# A fitted model's guesses

| Crystal | Symmetry | Method | Cohesive energy [eV/atom] |
|---|---|---|---|
| Ti3P4 | P-3 | ML-r2SCAN+rVV10 | 5.23 |
| Ga3VTi12 | Pmm2 | ML-r2SCAN | 4.56 |